Predictions of a model fitted to DFT for materials that may not exist (not simulated directly).

With ML-DFT (r2SCAN), we obtain for ZrO2 covered by LuRu, interfacial oxygen 2 nm⁻² (remark: a learned potential made the glass) an unrelaxed work of adhesion of 4.3 J m⁻².

Calculations on SiO2 covered by Pt3Co with ML-DFT (r2SCAN) (remark: a learned potential made the glass) yield an unrelaxed work of adhesion of 0.5 J m⁻².